# Surrogate-model predictions for known or invented materials (not first-principles results)

## Au5InSb (P4/mmm, No. 123)
ML-DFT (r2SCAN) results
elastic constant (C11): 128 GPa